Every entry in this file is a machine-learned estimate of what the listed functional would return, not a calculated or measured result. Some random noise has been added.

Method: ML-HSE06; property: neutral-pair binding energy; structure: an extra F atom between lattice sites directly beside vanadium on the Si sublattice in SiGe (F-43m); value: about 2.3 eV.
Note on the Ru(0001)/B-type pentoxide-type Nb2O5(111) interface after the addition of 7.9 S atoms per square nanometre (remark: this method failed a lab check: a work of adhesion's change between two substrates): work of separation after relaxation with ML-r2SCAN+rVV10 is about 0.5 J/m².
The interstitial trapping energy (energy before capture minus energy after, neutral charge states throughout) for the defect in Ge made by adding one Pd atom in an interstitial position to a vacancy with four Si on neighbouring lattice sites, according to ML-HSE06, is about 4.09 eV.
Within the ML-r2SCAN+rVV10 approximation, the impurity-modified work of separation for the Ag(001)-on-Sr-ended orthorhombic perovskite-type SrHfO3(010) interface carrying 9.0 atoms/nm² of B (remark: this method failed a lab check: a work of adhesion's change between two substrates) takes the value 2.18 J/m2.
We report the ML-HSE06 binding energy (drop in energy from two distant neutral defects to one neutral pair) for an extra vanadium atom on the monolayer and an adsorbed Pt atom side by side in monolayer WSe2 as 2.6 eV.
ML-r2SCAN+rVV10 puts the relaxed adhesion energy (work per area to split the interface, minimized over which surface keeps the impurity) for the Au(111)/Ti-ended tetragonal perovskite-type PbTiO3(100) junction incorporating 1/3 ML of N (remark: this method failed a lab check: a work of adhesion's change between two substrates) at 1.0 J/m².
ML-r2SCAN puts the segregation energy per dopant atom for In on the Si sublattice at the Si(001) face beneath a layer of AuSn (remark: an idealized interface) at -1.52 eV.
For a system consisting of one Nb atom in an interstitial position attached to the vacancy-centred C2V cluster in Si (Fd-3m) (remark: all defects neutral), the ML-HSE06 interstitial trapping energy is 4.25 eV.
Q: What is the ML-r2SCAN segregation energy (final minus initial energy as the dopant leaves the semiconductor interior for the best interface site) for an interface between Y and SiGe(001) containing Ga at a site normally held by Si (remark: an idealized interface)? A: about -0.55 eV.
If you need the work of separation for zircon-type YVO4(100) covered first with O at 11.2 atoms per nm² and then with CuPd(110) (remark: not checked against measurements), ML-r2SCAN gives about 0.19 J/m2.
ML-HSE06 predicts the neutral binding energy (referenced to the two isolated neutral defects, positive if pairing is favoured) for a pair of adjacent defects in SiGe (F-43m) comprising an extra Sc atom between lattice sites and the Au_Si substitutional defect to be about 1.9 eV.
The work of separation after relaxation that ML-r2SCAN+rVV10 assigns to the Pd(111)/delafossite-type PtCoO2(11-20) interface with a sheet density of 6.1e14 Mg atoms per cm² (remark: this method has passed no lab check, and failed one on pairs that react) is 3.0 J/m2.
